Machine-learning estimates for possibly hypothetical materials (not simulated directly)

We ran ML-DFT (r2SCAN) on CoGe (R32) and found that its orientation-averaged linear expansion coefficient α(300 K) is 13 ppm/K.

When an AuAl₂ contact on SiGe (001) is calculated with ML-r2SCAN with HSE06 band edges (remark: this method failed a lab check), the Schottky barrier height for electrons is 0.8 eV.

We ran ML-DFT (r2SCAN) on NaTiSi3Sb3O13 (P-1) and found that its high-frequency dielectric constant ε∞ is 3.7.

We ran ML-DFT (r2SCAN) on the (100) surface of Bi₂BaCs₄ (Pbca) and found that its VBM depth below vacuum is 1.8 eV.

When Fr₄Ni₂Ge₅Pb₄O₁₈ (P2₁) (temperature: 300) is calculated with ML-DFT (r2SCAN), the directionally averaged lattice thermal conductivity κl at 300 K for a monoisotopic composition (Peierls–Boltzmann equation, r2SCAN) is 0.5 W m-1 K-1.

We ran ML-DFT (r2SCAN) on Ni₃MnY₂Si₄ (C222) and found that its bulk resistivity at room temperature is 25 μΩ cm.

When Tl₄MgSr (P6/mmm) is calculated with ML-DFT (r2SCAN), the predicted bandgap is 0.0 eV.

We ran ML-r2SCAN+rVV10 on Ge₃₃Te₅₅Se₁₂ glass (remark: a learned potential made the glass) and found that its elastic modulus is 21 GPa.